Estimated by a model fitted to DFT

| Formula | Method | Remark | Work of separation per unit area [J m⁻²] |
|---|---|---|---|
| Pd4Se(110)/CoPt(001) | ML-r2SCAN+rVV10 | - | 3.38 |
| TiSb2(112)/rhombohedral MoS2(0001) | ML-r2SCAN+rVV10 | this method failed a lab check: work of separation | 0.48 |
| HfW2(111)/HfTe2(0001) | ML-r2SCAN+rVV10 | - | 1.92 |
| ScB2(11-20)/YGe(001) | ML-r2SCAN+rVV10 | - | 2.89 |